compound; symmetry; functional; P-wave velocity VP [km s⁻¹]
cubic HfTa3Ba4O12; Im-3m; ML-r2SCAN+U; 6.05
tetragonal TmRbS2; I4mm; ML-r2SCAN+rVV10; 4.21
orthorhombic Sn6Ga7AcBa2O15; Imm2; ML-r2SCAN; 4.36
tetragonal Bi2Pd5Y; I4/mmm; ML-r2SCAN; 3.21
orthorhombic Sc2Zr; Immm; ML-r2SCAN; 5.38
rhombohedral ZrY3O6; R-3; ML-r2SCAN; 6.69
rhombohedral NiV2Ba2O8; R3m; ML-r2SCAN; 5.15
tetragonal TaPt3V12; P4/n; ML-r2SCAN; 5.80
tetragonal CuIn2ZnY4; P4mm; ML-r2SCAN; 4.26
triclinic CrFe8Li16B7O32; P1; ML-r2SCAN+U; 7.12
triclinic RhSmCa2; P-1; ML-r2SCAN; 3.31
monoclinic C7H4AgNO2Se2; P2_1/c; ML-r2SCAN+rVV10; 2.86
tetragonal CoGa3Mn9Hf; P4/mmm; ML-r2SCAN; 4.74
rhombohedral CuCr3N6O24; R3; ML-r2SCAN; 3.90
monoclinic IrNd2KO6; P2_1/c; ML-r2SCAN; 4.68
Sr3In2As4; C2/c; ML-r2SCAN+rVV10; 3.92
cubic Nb7Ti7Ge2; Fm-3m; ML-r2SCAN; 5.28
orthorhombic Zn5Cu2Sr; Immm; ML-r2SCAN; 3.91
NbTi6Pt2; C2/m; ML-r2SCAN; 5.34
Zr5Fe4In; P4/mmm; ML-r2SCAN; 4.64
Ba2In2O5; P4/mmm; ML-r2SCAN; 4.96
tetragonal C8H20I2VO6; I4/mmm; ML-r2SCAN+rVV10; 3.42
monoclinic Pt5AgNiZnTi2; C2/m; ML-r2SCAN; 4.62
cubic BiLaSr2O6; Fm-3m; ML-r2SCAN; 5.33
monoclinic MoTiAs4; Cm; ML-r2SCAN; 6.04
trigonal Cr2Al21Zr3Gd; P31m; ML-r2SCAN; 7.05
orthorhombic Ag3Sn2Mg3; Pmmm; ML-r2SCAN; 3.66
orthorhombic La2YFe2B4Mo; Immm; ML-r2SCAN; 5.13
orthorhombic NbW2V; Immm; ML-r2SCAN; 5.09
Sb2WRu9; R3m; ML-r2SCAN; 5.75
CuScHfS4; Imma; ML-r2SCAN; 5.32
cubic ZnPdCoSc; F-43m; ML-r2SCAN; 4.92